Task: estimate the ML-r2SCAN+rVV10 result for orthorhombic SnBiPt2Se4 (space group Pmmm, No. 47).
Answer: predicted band gap 0.0 eV

Q: What does ML-r2SCAN+rVV10 give for triclinic BaAlSnGeTe5 (space group P-1, No. 2)?
A: The valence-band hole effective mass is 0.8 m_0.

Q: What does ML-r2SCAN+rVV10 give for orthorhombic YFeS3 (space group Cmcm, No. 63) (calculated at 300 K)?
A: The isotope-pure lattice thermal conductivity (LTC) is 3.0 W/mK.

Q: What does ML-r2SCAN+rVV10 give for non-crystalline B50Se18H32 (ρ = 2.170 g/cm³) (remark: a learned potential made the glass)?
A: The formation energy is 0.1 eV atom⁻¹.

Q: What does ML-r2SCAN+rVV10 give for hexagonal K2CS3O6 (space group P-6m2, No. 187)?
A: The shear modulus is 9 GPa.

Q: What does ML-r2SCAN+rVV10 give for amorphous Sb33As18Ga49 (remark: a learned potential made the glass)?
A: The Young's modulus E is 53 GPa.

Q: What does ML-r2SCAN+rVV10 give for non-crystalline Si19Se54S27 (remark: a learned potential made the glass)?
A: The formation energy is -0.2 eV atom⁻¹.

Q: What does ML-r2SCAN+U+rVV10 give for the (110) surface plane of orthorhombic Sr4Al3O6(O2) (space group Cmcm, No. 63)?
A: The IP is 3.0 eV.